Estimates from a network trained on simulations for known or invented materials (not simulated directly)

* cubic Os₂O₃N [No. 224]: ML-GGA-PBEsol incompressibility 298 GPa